# A fitted model's guesses for known or invented materials (not calculations)

ML-r2SCAN+rVV10 gives Nb(111) (Im-3m) deposited on BaBiO3(10-1) (C2/m) (remark: this method failed a lab check) a W_sep of 4.66 J/m^2.

ML-r2SCAN+rVV10 gives SiO2(001) (P4_32_12) deposited on ZnP2(001) (P4_32_12) (remark: this method failed a lab check) a W_sep of 1.34 J/m^2.

ML-r2SCAN+rVV10 gives CoSn(10-10) (P6/mmm) deposited on B6O(01-12) (R-3m) (remark: this method failed a lab check) a W_sep of 2.88 J/m^2.

ML-r2SCAN+rVV10 predicts that I4/mmm Y2BiO2(103) on I4/mcm V5Si3(110) (remark: this method failed a lab check) has a W_sep of 2.11 J/m^2.

ML-r2SCAN+rVV10 predicts that Fm-3m SrO(100) on P-3m1 BaMg2Bi2(0001) (remark: this method failed a lab check) has a W_sep of 0.87 J/m^2.

ML-r2SCAN+rVV10 gives YGa2(11-20) (P6/mmm) deposited on CdS(110) (F-43m) (remark: this method failed a lab check) a W_sep of 1.42 J/m^2.

ML-r2SCAN+rVV10 predicts that CuSe2(010) (Pnnm) deposited on B6O(10-11) (R-3m) (remark: this method failed a lab check) has a W_sep of 2.18 J/m^2.

ML-r2SCAN+rVV10 predicts that ScPt3(110) (Pm-3m) deposited on HfTe2(0001) (P-3m1), coincidence cell 2 (remark: this method failed a lab check) has a W_sep of 1.38 J/m^2.

ML-r2SCAN+rVV10 predicts that I41/amd Mo2N(101) on Pm-3m Ca3BiN(110) (remark: this method failed a lab check) has a W_sep of 2.25 J/m^2.

ML-r2SCAN+rVV10 predicts that I-42d MgSiAs2(110) on Cmcm BaCu4S3(010) (remark: this method failed a lab check) has a W_sep of 0.68 J/m^2.

ML-r2SCAN+rVV10 gives P4/nmm PrOCl(001) on Ibam SiS2(010) (remark: this method failed a lab check) a W_sep of 0.21 J/m^2.

ML-r2SCAN+rVV10 gives Ca2Si(100) (Pnma) deposited on SiGe(110) (F-43m) (remark: this method failed a lab check) a W_sep of 1.70 J/m^2.

ML-r2SCAN+rVV10 predicts that HfC(100) (Fm-3m) deposited on YCuS2(100) (Pnma) (remark: this method failed a lab check) has a W_sep of 0.83 J/m^2.

ML-r2SCAN+rVV10 gives Au(111) (Fm-3m) deposited on Pd3B(010) (Pnma) (remark: this method failed a lab check) a W_sep of 2.70 J/m^2.

ML-r2SCAN+rVV10 gives F-43m BP(110) on F-43m ZnTe(100) (remark: this method failed a lab check) a W_sep of 0.83 J/m^2.

ML-r2SCAN+rVV10 gives HfTe3(001) (P2_1/m) deposited on AgBr(100) (Fm-3m) (remark: this method failed a lab check) a W_sep of 0.39 J/m^2.